ML-r2SCAN meta-GGA predicts that YNiGe (101) in Pnma has a work function of 2.90 eV.

ML-r2SCAN meta-GGA predicts that Hf6Ta5FeSi5 (001) in Pmc2_1 has a work function of 3.87 eV.

ML-r2SCAN meta-GGA gives Nb24Bi17Fe10 (001) in Cm a work function of 4.08 eV.

ML-r2SCAN+rVV10 gives Ir2VO7 (001) in P2/c a work function of 6.76 eV.